# Values estimated by a neural network for known or invented materials

* amorphous Te0.69Si0.22Ge0.09: ML-HSE06 (remark: a learned potential made the glass) estimated bandgap without tail states 1.56 eV